# A fitted model's guesses for possibly hypothetical materials

monoclinic C10H18F6P4Si [P2_1/c] by ML-r²SCAN with spin–orbit coupling → valence-band spin splitting 0.0 meV
orthorhombic Zn8SnPt3O16 [Fddd] by ML-r²SCAN with spin–orbit coupling → valence-band spin splitting 0.0 meV
monoclinic SbAsOSe [P2_1] by ML-r²SCAN with spin–orbit coupling → valence-band spin splitting 22.1 meV
monoclinic ZrH2F2 [P2_1] by ML-r²SCAN with spin–orbit coupling → valence-band spin splitting 2.6 meV
monoclinic SrTcO4I [C2/m] by ML-r²SCAN with spin–orbit coupling → valence-band spin splitting 0.0 meV
Ag3SnF7 [Cm] by ML-r²SCAN with spin–orbit coupling → valence-band spin splitting 20.3 meV
cubic Cs2Cd2O3 [I2_13] by ML-r²SCAN with spin–orbit coupling → valence-band spin splitting 0.0 meV
Ba2RaIn2O6 [I4/mmm] by ML-r²SCAN with spin–orbit coupling → valence-band spin splitting 0.0 meV
CuHfTeO6 [P-31c] by ML-r²SCAN with spin–orbit coupling → valence-band spin splitting 0.0 meV
SrCa2Se3 [Immm] by ML-r²SCAN with spin–orbit coupling → valence-band spin splitting 0.0 meV
monoclinic CsPb(BCl4)3 [Cm] by ML-r²SCAN with spin–orbit coupling → valence-band spin splitting 5.1 meV
ZnNi2O3 [Fm-3m] by ML-r²SCAN with spin–orbit coupling → valence-band spin splitting 0.0 meV
La2Re2TcS5O7 [P21/c] by ML-r²SCAN with spin–orbit coupling → valence-band spin splitting 0.0 meV
monoclinic Ag2Hf3OCl12 [C2/m] by ML-r²SCAN with spin–orbit coupling → valence-band spin splitting 0.0 meV
monoclinic Sr5SO8 [P2_1/c] by ML-r²SCAN with spin–orbit coupling → valence-band spin splitting 0.0 meV
hexagonal CsScTeSe [P6_3mc] by ML-r²SCAN with spin–orbit coupling → valence-band spin splitting 0.0 meV